ML-r²SCAN+U gives Be2FeGe2O10Y2 in P2_1/c a slope of E_g versus pressure of 6 meV/GPa.
ML-r2SCAN meta-GGA gives Ag2Cl7MgSc in Imm2 a slope of E_g versus pressure of -62 meV/GPa.
ML-r²SCAN+rVV10 gives C8H22Cr2F2N2O8P2 in P-1 a slope of E_g versus pressure of 2 meV/GPa.
ML-r²SCAN+rVV10 predicts that C14H14CoN2O8 in P-1 has a slope of E_g versus pressure of -30 meV/GPa.